crystal	symmetry	case	method	γ_surf [J m⁻²]
Al₃In₂Nb₃Ru₈	#221	(2 1 0)-oriented surface	ML-DFT-r2SCAN	2.71